At the ML-r²SCAN level, the interface between MoNi and a-HfO<sub>2</sub>, interfacial oxygen 2 nm⁻² (remark: a learned potential made the glass; this method failed a lab check) shows a Φ<sub>m</sub>,eff of 4.4 eV.
At the ML-r²SCAN level, the interface between crystalline Mo<sub>3</sub>Ta and a-HfO<sub>2</sub>, interfacial oxygen 7 nm⁻² (remark: a learned potential made the glass; this method failed a lab check) shows a Φ<sub>m</sub>,eff of 4.3 eV.
According to ML-r²SCAN, the interface between ScZn and a-HfO<sub>2</sub> (remark: a learned potential made the glass; this method failed a lab check) has a Φ<sub>m</sub>,eff of 3.4 eV.
At the ML-r²SCAN level, the interface between InW and a-HfO<sub>2</sub> (remark: a learned potential made the glass; this method failed a lab check) shows a Φ<sub>m</sub>,eff of 4.0 eV.